a-Al₀.₅₇Si₀.₃Ba₀.₁₃O₀.₇₁₂N₀.₅₈₂ was studied in ML-r2SCAN+rVV10 (remark: a learned potential made the glass), where its Young's modulus equals 136 GPa.
a-(Al₂O₃)₀.₅₇₉(ZnO)₀.₃₄₇(In₂O₃)₀.₀₇₄ was studied in ML-r2SCAN+rVV10 (remark: a learned potential made the glass), where its Young's modulus equals 135 GPa.
Within ML-r2SCAN+rVV10, a-Nb₀.₇₇B₀.₁₅Zr₀.₀₈O₁.₅₁₃N₀.₅₃₂ (remark: a learned potential made the glass) is found to have a Young's modulus of 104 GPa.
a-In₁₇P₉Te₇₄ was studied in ML-r2SCAN+rVV10 (remark: a learned potential made the glass), where its Young's modulus equals 22 GPa.
a-Ga₉Ba₅Te₆₄Se₂₂ was studied in ML-r2SCAN+rVV10 (remark: a learned potential made the glass), where its Young's modulus equals 21 GPa.
a-Nb₂₆W₁₁B₂₀O₄₃ was studied in ML-r²SCAN (remark: a learned potential made the glass; the modulus is about 15% above a fully relaxed glass's), where its Young's modulus equals 126 GPa.
Within ML-r2SCAN+rVV10, a-(ZrO₂)₀.₅(CaO)₀.₅ (remark: a learned potential made the glass) is found to have a Young's modulus of 100 GPa.
Within ML-r2SCAN+rVV10, a-P₀.₅₃Y₀.₂₇Ta₀.₂O₀.₇₈₇N₀.₉₆₂ (remark: a learned potential made the glass) is found to have a Young's modulus of 117 GPa.
Within ML-r2SCAN+rVV10, amorphous Hf58W28Ta14 oxide (remark: a learned potential made the glass) is found to have a Young's modulus of 88 GPa.
amorphous Zr44Al38Sn18 oxide was studied in ML-r2SCAN+rVV10 (remark: a learned potential made the glass), where its Young's modulus equals 143 GPa.
Within ML-r2SCAN+rVV10, a-As₄₉S₅₁ (remark: a learned potential made the glass) is found to have a Young's modulus of 15 GPa.
Within ML-r2SCAN+rVV10, a-As₄₈Te₅₂ (remark: a learned potential made the glass) is found to have a Young's modulus of 20 GPa.
Within ML-r2SCAN+rVV10, a-(GeO₂)₀.₅₈₂(ZrO₂)₀.₂₇₅(Nb₂O₅)₀.₀₉₉(SiO₂)₀.₀₄₄ (remark: a learned potential made the glass) is found to have a Young's modulus of 68 GPa.
Within ML-r2SCAN+rVV10, a-(SiO₂)₀.₄₁(SnO₂)₀.₃₁(SrO)₀.₂₈ (remark: a learned potential made the glass) is found to have a Young's modulus of 74 GPa.
Within ML-r2SCAN+rVV10, a-(HfO₂)₀.₆₈₄(BaO)₀.₂₉₆(Nb₂O₅)₀.₀₂ (remark: a learned potential made the glass) is found to have a Young's modulus of 90 GPa.
Within ML-r²SCAN, Fe₆₆Al₈Hf₈B₁₈ metallic glass (remark: a learned potential made the glass; the modulus is about 15% above a fully relaxed glass's) is found to have a Young's modulus of 156 GPa.